Formula; Space group; Method; A^U
cubic Ba2SrIn3Au6; Im-3m; ML-r2SCAN; 0.30
hexagonal Yb3Cd3Fe5Pt4; P-62m; ML-r2SCAN; 0.241